These calculated values have been blurred a little, so none is exact

approximate HSE06 gives Mn in interstitial configuration with charge +2 in GaN (wurtzite, unpaired electrons: 5) a migration energy (within the (0 0 1) plane) of 1.57 eV.
approximate r2SCAN predicts that the +1 state of Au_i in ZnO (wurtzite) has a migration energy (in all three dimensions) of 1.06 eV.
approximate r2SCAN gives Sn migration by the vacancy mechanism in ZnS (F-43m) (zinc-blende, on Zn's site, paired with a vacancy of Zn, charge 0) a migration barrier (in all three dimensions) of 0.84 eV.
approximate HSE06 predicts that Pt interstitial, q = +2 in MgO (rock-salt) has a migration barrier (in all three dimensions) of 0.91 eV.
approximate HSE06 gives the Ga_Zn–V_Zn complex, q = -1 in ZnSe (zinc-blende) an activation energy for migration (in all three dimensions) of 1.39 eV.
approximate r2SCAN predicts that Ru_i carrying total charge +2 in 4H-SiC has a migration barrier (within the (0 0 1) plane) of 3.54 eV.
approximate r2SCAN predicts that Sb_i carrying total charge +1 in SiGe (F-43m) (ordered zinc-blende) (remark: In r2SCAN a form with the displaced host atom further from the guest, or the host further rearranged, lies up to 0.2 eV below the lowest compact form; In r2SCAN the search met a form with two or more host atoms on other elements' sites, 1.3 eV under the path's top) has a migration barrier (in all three dimensions) of 1.16 eV.
approximate r2SCAN predicts that vacancy-assisted Mo on Ru sites (with V_Ru) in Ru (P63/mmc) (hcp) has a migration enthalpy (in all three dimensions) of 2.11 eV.
approximate r²SCAN predicts that vanadium migration by the interstitial mechanism in ZnTe (F-43m) (zinc-blende, charge +2, unpaired electrons: 3) (remark: The search reached its limit of time before it had tried every likely hop, so a lower path is likelier than usual) has an E_mig for 3D diffusion of 2.1 eV.
approximate HSE06 predicts that interstitial Br in charge state -1 in zircon, ZrSiO4 (remark: In r2SCAN a form with the displaced host atom further from the guest, or the host further rearranged, lies up to 1.1 eV below the lowest compact form) has a kinetic barrier to long-range diffusion (along [0 0 1]) of 0.49 eV.
approximate r2SCAN predicts that the -1 state of H_int in orthorhombic YF3 has a rate-limiting migration barrier (in all three dimensions) of 0.54 eV.
approximate r2SCAN predicts that the -2 state of Ge on the Al site paired with a Al vacancy in AlAs (F-43m) (zinc-blende) has a migration barrier (in all three dimensions) of 2.14 eV.
approximate r2SCAN gives He in interstitial configuration in fluorite-type CoSi2 a migration enthalpy (in all three dimensions) of 2.62 eV.
approximate r2SCAN predicts that interstitial Ge carrying total charge +2 in InGaZnO4 (ordered crystalline) has an activation energy for migration (along [0 1 0]) of 1.83 eV.
approximate HSE06 predicts that the 0 state of He_int in C (Fd-3m) (diamond-cubic) has a migration barrier (in all three dimensions) of 2.28 eV.
approximate r2SCAN predicts that the interstitial Cl atom in the -1 charge state in litharge-type SnO has a migration barrier (within the (0 0 1) plane) of 0.11 eV.
approximate r2SCAN predicts that diffusing Co interstitials, q = 0 in bulk hexagonal BN (unpaired electrons: 1) has a diffusion barrier (within the (0 0 1) plane) of 0.56 eV.
approximate r2SCAN gives Fe interstitial carrying total charge +3 in Al2O3 (corundum, unpaired electrons: 1) (remark: 1 of the search's elastic bands or relaxations gave no result, which could hide a lower path; If the spin changes on the way, to 3 unpaired electrons, the barrier in r2SCAN in the smaller cell could be as low as 3.35 eV; If the spin changes on the way, to 5 unpaired electrons, the barrier in r2SCAN could be as low as 2.87 eV; In HSE06 the form with 5 unpaired electrons is 0.38 eV lower, and its own barrier is 2.80 eV) a migration barrier (along [0 0 1]) of 3.87 eV.
approximate r2SCAN predicts that Ta migration by the interstitial mechanism in HfO2 (P21/c) (monoclinic, charge +5) has a migration barrier (along [1 0 1]) of 1.98 eV.
approximate r2SCAN predicts that Mn(i) in charge state +1 in AlN (P63mc) (wurtzite) (remark: The lowest form's or the saddle's largest moves, in the smaller cell and then in HSE06, add up to over 0.8 Å, so HSE06's value is less sure; At the highest saddle the closed shell isn't the lowest electronic state; If the spin changes on the way, to 4 unpaired electrons, the barrier in r2SCAN could be as low as 0.92 eV; If the spin changes on the way, to 4 unpaired electrons, the barrier in HSE06 could be as low as 0.72 eV; If the spin changes on the way, to 2 unpaired electrons, the barrier in r2SCAN in the smaller cell could be as low as 1.69 eV) has a migration barrier (within the (0 0 1) plane) of 3.62 eV.
approximate r2SCAN predicts that Be in interstitial configuration in charge state +2 in HfSiO4 (zircon-type) has a migration barrier (along [0 0 1]) of 0.41 eV.